Rb₂RuF₆ in P4/mnc, tetragonal by ML-r²SCAN → relative change in magnetic moment per unit volumetric strain, (dM/M)/(dV/V) 0.03
EuCuP in P6₃/mmc, hexagonal by ML-r2SCAN+rVV10 → relative change in magnetic moment per unit volumetric strain, (dM/M)/(dV/V) 0.03
Sm2Co2O5 in Pnma by ML-r2SCAN+U (remark: 4f moments left out) → relative change in magnetic moment per unit volumetric strain, (dM/M)/(dV/V) 0.13
Nb₂Pt₉Cu in P4/mmm, tetragonal by ML-r²SCAN → relative change in magnetic moment per unit volumetric strain, (dM/M)/(dV/V) 3.10
VIrB₃ in Cmcm, orthorhombic by ML-r²SCAN → relative change in magnetic moment per unit volumetric strain, (dM/M)/(dV/V) 5.32
TiMnRuPt in Pmmm by ML-r²SCAN → relative change in magnetic moment per unit volumetric strain, (dM/M)/(dV/V) 0.54
SrCoRhGe₂ in I-4m2, tetragonal by ML-r²SCAN → relative change in magnetic moment per unit volumetric strain, (dM/M)/(dV/V) 5.57
La₂Hf₃CoGe₄ in P-4m2, tetragonal by ML-r²SCAN → relative change in magnetic moment per unit volumetric strain, (dM/M)/(dV/V) 1.79
Ru7C3 in C2/m by ML-r²SCAN → relative change in magnetic moment per unit volumetric strain, (dM/M)/(dV/V) 7.17
Mg₂Zn₈Ir in C2/m, monoclinic by ML-r²SCAN → relative change in magnetic moment per unit volumetric strain, (dM/M)/(dV/V) 2.10
Au₃V₂O₉(O₂) in C2/m, monoclinic by ML-r²SCAN → relative change in magnetic moment per unit volumetric strain, (dM/M)/(dV/V) -0.02
NiCoSi₂ in P4/mmm, tetragonal by ML-r²SCAN → relative change in magnetic moment per unit volumetric strain, (dM/M)/(dV/V) 2.12
Na₂V₃HP₆O₂₂ in P-1, triclinic by ML-r2SCAN+U → relative change in magnetic moment per unit volumetric strain, (dM/M)/(dV/V) 0.05
Fe₃Co₆Ge₃Ir₁₄Pt₆ in P-3m1, trigonal by ML-r²SCAN → relative change in magnetic moment per unit volumetric strain, (dM/M)/(dV/V) 0.73
Ba₂CaCo₂O₆ in R-3m, rhombohedral by ML-r2SCAN+U → relative change in magnetic moment per unit volumetric strain, (dM/M)/(dV/V) 0.08
V₈Al in I4/mmm, tetragonal by ML-r²SCAN → relative change in magnetic moment per unit volumetric strain, (dM/M)/(dV/V) 9.51